amorphous Si82Sr18 oxide was studied in ML-r2SCAN+rVV10 (remark: a learned potential made the glass), where its mass density equals 2.71 g cm⁻³. Within ML-HSE06 + spin-orbit coupling, the Si<sub>1−x</sub>Ge<sub>x</sub> (x = 0.5)/Ge<sub>1−x</sub>Sn<sub>x</sub> (x = 0.09375) interface on Si<sub>0.75</sub>Ge<sub>0.25</sub>(001) (remark: this method failed a lab check) is found to have a valence band step from Ge<sub>0.90625</sub>Sn<sub>0.09375</sub> to Si<sub>0.5</sub>Ge<sub>0.5</sub> of -0.75 eV. Within ML-r2SCAN, La<sub>2</sub>MgNi<sub>4</sub>Ge<sub>3</sub> [P-4m2] is found to have a predicted VBM–CBM gap of 0.00 eV. melt-quenched amorphous Ga<sub>0.37</sub>C<sub>0.63</sub> (2.356 g/cm3) was studied in ML-r2SCAN+rVV10 (remark: a learned potential made the glass), where its Young's modulus E equals 187 GPa. MgNiAl4 [Pmma] was studied in ML-r2SCAN, where its formation enthalpy equals -0.24 eV per atom. Within ML-r2SCAN+rVV10 with HSE06 band edges, a CaSnF<sub>6</sub>(01-12)/TiO<sub>2</sub>(112) (I4<sub>1</sub>/amd) heterostructure is found to have a valence band step from TiO<sub>2</sub> to CaSnF<sub>6</sub> of -2.83 eV. Within ML-r2SCAN, YEr4Rh2 [P21/m] is found to have a formation enthalpy of -0.61 eV per atom. Th4Co17Ir3 [P-43m] was studied in ML-r2SCAN, where its formation enthalpy equals -0.13 eV per atom. Na<sub>4</sub>InGa<sub>3</sub>Bi<sub>2</sub>P<sub>14</sub> [Pm] was studied in ML-r2SCAN+rVV10, where its elastic shear modulus equals 25.1 GPa. Within ML-r2SCAN+rVV10, melt-quenched amorphous Sn<sub>0.73</sub>B<sub>0.24</sub>Ca<sub>0.03</sub>O<sub>1.85</sub> (remark: a learned potential made the glass) is found to have a mass density of 5.71 g cm⁻³. Within ML-PBE0, NiSiO3 [C2/c] (remark: without LO-TO splitting) is found to have a highest optical phonon frequency at Γ of 1092 1/cm. The (0001) surface of NaTlHf<sub>2</sub>S<sub>4</sub> [R-3m] was studied in ML-r2SCAN, where its γ<sub>surf</sub> equals 0.30 J/m². the La<sub>x</sub>Bi<sub>1−x</sub>InO<sub>3</sub> (x = 0.5)/K<sub>0.5</sub>Ag<sub>0.5</sub>Ta<sub>0.75</sub>Sb<sub>0.25</sub>O<sub>3</sub> interface on Ba<sub>0.5</sub>Pb<sub>0.5</sub>Zr<sub>0.5</sub>Ti<sub>0.5</sub>O<sub>3</sub>(001) was studied in an ML model of a dielectric-dependent hybrid + spin-orbit coupling (remark: this method failed a lab check), where its conduction band step from La<sub>0.5</sub>Bi<sub>0.5</sub>InO<sub>3</sub> to K<sub>0.5</sub>Ag<sub>0.5</sub>Ta<sub>0.75</sub>Sb<sub>0.25</sub>O<sub>3</sub> equals -0.92 eV. Within ML-r2SCAN+rVV10 with HSE06 band edges, the Y(0001)/monolayer phosphorene junction (remark: this method failed a lab check) is found to have an electron injection barrier of 0.70 eV. Within ML-r2SCAN, BaCe<sub>2</sub>ZnN<sub>4</sub> [Cmcm] is found to have a formation enthalpy of -1.23 eV per atom. The (11-2) surface of SrGeSe<sub>3</sub> [P2<sub>1</sub>/c] was studied in ML-r2SCAN+rVV10, where its γ<sub>surf</sub> equals 0.44 J/m².